According to ML-r²SCAN+rVV10, Ba3Pd4Ge4 (space group Immm) has a formation energy of -0.7 eV/atom.
At the ML model of the study of adsorption in HSE06 (starting from r²SCAN's structures) level, the (001) facet of ZnMoTeO6 (space group P21212) shows an adsorption energy of S by HSE06 of 1.6 eV.
At the ML-r2SCAN level, MgScB4 (space group Amm2) shows a bulk modulus of 172 GPa.
At the ML-PBEsol level, CaLa2AlBr3 (space group P4/mmm) shows a phonon-limited resistivity at 300 K of 69 μΩ cm.
According to ML-r2SCAN, Sr2LaAsO6 (space group Fm-3m) has a hole mass of 2.1 m_e.
According to ML-r²SCAN+rVV10, a Fm-3m ThGe(100)/P63/mmc Zr(10-10) junction (remark: this method failed a lab check) has a work of separation of 2.7 J/m².
At the ML-r²SCAN+rVV10 with HSE06 band edges level, a Fm-3m Pt(100)/P4/ncc Sr3SiO5(110) stack (remark: this method failed a lab check) shows an electron barrier of 3.9 eV.
According to ML-r2SCAN, the (102) facet of Fe14RhIr (space group P4/mmm) has a work function of 4.2 eV.
According to ML-HSE06 on a learned potential's paths, migration of the Cl vacancy in Tl2PbCl8 (space group C2/m) (ion charge: -1, path: the easiest) has a migration barrier of 0.5 eV.
At the ML-r²SCAN, quasi-harmonic to first order level, CuAg8In2 (space group C2/m) shows a mean linear thermal expansion at 300 K by r2SCAN of 22 10⁻⁶/K.
At the ML-r²SCAN+rVV10 level, P63mc CuI(10-10) on Pm-3m CsPbCl3(100) (remark: this method failed a lab check) shows a work of separation of 0.3 J/m².
According to ML-r²SCAN+U, YBi11W4Mo4O42 (space group P1) has a bulk modulus of 62 GPa.
At the ML-r²SCAN+U level, CoZrO3 (space group P63cm) shows a bulk modulus of 173 GPa.
According to ML-r²SCAN+rVV10, Sc2SnSe5 (space group Cm) has a mean electron effective mass of 0.5 m_e.
At the ML-r²SCAN+rVV10 level, bilayer SrPTe3 (remark: this method failed a lab check) shows a work of separation of 0.27 J/m².
According to ML-r²SCAN with HSE06 band edges, a Nb atom occupying a Th lattice site in Cu2ThTe3 (space group C2/m) (optimal growth conditions for forming the defect) (remark: further charges may be stable) has a formation energy with Fermi level in mid gap of 1.3 eV.